Neural-network predictions for materials that may not exist (not first-principles results)

Q: What does ML-r2SCAN+U give for Ba$_4$SrV$_4$O$_3$F$_{18}$ [P$\bar{3}$1c, no. 163]?
A: The m$_e$* is 31 mₑ.

Task: estimate the ML-r2SCAN result for Na$_3$Ir$_2$O$_6$ [R$\bar{3}$, no. 148].
Answer: m$_e$* 5.4 mₑ

Q: What does ML-r2SCAN give for Ge(SeO$_3$)$_2$ [P2$_1$/c, no. 14]?
A: The m$_e$* is 1.39 mₑ.

Q: What does ML-r2SCAN give for CuMg2TeO6 [P1]?
A: The m$_e$* is 13.6 mₑ.

Task: estimate the ML-r2SCAN result for C14H17FO4 [P-1].
Answer: m$_e$* 9.2 mₑ

Q: What does ML-r2SCAN give for neodymium iodate [P2$_1$/c, no. 14]?
A: The m$_e$* is 2.36 mₑ.

Task: estimate the ML-r2SCAN+rVV10 result for H$_{19}$C$_{23}$N$_3$O$_4$ [P$\bar{1}$, no. 2].
Answer: m$_e$* 9.3 mₑ

Task: estimate the ML-r2SCAN+U result for Ni$_2$ZrO$_4$ [Fd$\bar{3}$m, no. 227].
Answer: m$_e$* 2.00 mₑ

Q: What does ML-r2SCAN+U give for Mn$_2$(TaO$_4$)F [C2/c, no. 15]?
A: The m$_e$* is 1.40 mₑ.

Q: What does ML-r2SCAN+U give for Li$_8$Sc$_7$Mn$_8$FeO$_{32}$ [Pnma, no. 62]?
A: The m$_e$* is 2.72 mₑ.

Q: What does ML-r2SCAN give for ThMgTi$_2$Zn$_2$N$_6$ [I$\bar{4}$2d, no. 122]?
A: The m$_e$* is 1.00 mₑ.

Q: What does ML-r2SCAN give for barium hexafluorozirconate [Cmme, no. 67]?
A: The m$_e$* is 11.1 mₑ.

Task: estimate the ML-HSE06 + spin-orbit coupling result for KIn$_3$Sb$_2$Te$_2$ [P$\bar{4}$m2, no. 115].
Answer: m$_e$* 0.085 mₑ

Task: estimate the ML-r2SCAN result for Mg$_4$Cu$_2$O$_7$ [P2$_1$/c, no. 14].
Answer: m$_e$* 2.03 mₑ

Q: What does ML-r2SCAN+rVV10 give for Cs$_2$BiYTe$_4$ [Pca2$_1$, no. 29]?
A: The m$_e$* is 0.37 mₑ.

Q: What does ML-r2SCAN give for Gd$_3$Y$_5$O$_{12}$ [Ia$\bar{3}$d, no. 230]?
A: The m$_e$* is 0.68 mₑ.

Task: estimate the ML-r2SCAN result for BaAlSiH [P3m1, no. 156].
Answer: m$_e$* 0.38 mₑ

Task: estimate the ML-r2SCAN+rVV10 result for Cs$_6$K$_{25}$Rb$_9$Br$_{40}$ [I2$_1$3, no. 199].
Answer: m$_e$* 0.41 mₑ

Task: estimate the ML-r2SCAN+U result for Fr$_2$CuNiF$_6$ [P4/mmm, no. 123].
Answer: m$_e$* 3.2 mₑ

Q: What does ML-r2SCAN give for Fr$_4$TcSn$_2$PdF$_{16}$ [P$\bar{1}$, no. 2]?
A: The m$_e$* is 26.6 mₑ.

Q: What does ML-r2SCAN+rVV10 give for RbAlS$_2$ [C2/c, no. 15]?
A: The m$_e$* is 0.33 mₑ.

Task: estimate the ML-r2SCAN+U result for Te$_{13}$S$_{33}$ [P1, no. 1].
Answer: m$_e$* 1.92 mₑ

Q: What does ML-r2SCAN+rVV10 give for K$_2$TlBiBr$_6$ [R$\bar{3}$, no. 148]?
A: The m$_e$* is 0.58 mₑ.

Q: What does ML-r2SCAN+rVV10 give for Sr6N3HI2 [P-3m1]?
A: The m$_e$* is 0.83 mₑ.

Task: estimate the ML-r2SCAN+rVV10 result for Mg$_3$V$_{21}$Te$_{16}$Cl$_{16}$ [C2/m, no. 12].
Answer: m$_e$* 4.4 mₑ

Q: What does ML-r2SCAN+U+rVV10 give for SnMn$_5$Cl$_{12}$ [C2/m, no. 12]?
A: The m$_e$* is 2.63 mₑ.

Task: estimate the ML-r2SCAN result for MgH$_2$Se$_2$O$_8$ [P2$_1$/c, no. 14].
Answer: m$_e$* 0.61 mₑ

Q: What does ML-r2SCAN+U give for CsNb3Tl2F18 [P21/c]?
A: The m$_e$* is 26.3 mₑ.

Task: estimate the ML-r2SCAN+rVV10 result for CdOsBr$_6$ [C2/m, no. 12].
Answer: m$_e$* 6.2 mₑ

Task: estimate the ML-r2SCAN+rVV10 result for BaCaTe2 [I41/amd].
Answer: m$_e$* 0.40 mₑ

Task: estimate the ML-r2SCAN+rVV10 result for PtPS [Pma2].
Answer: m$_e$* 0.85 mₑ

Q: What does ML-r2SCAN+U give for ZnCrAs$_2$O$_7$ [P2$_1$/c, no. 14]?
A: The m$_e$* is 0.42 mₑ.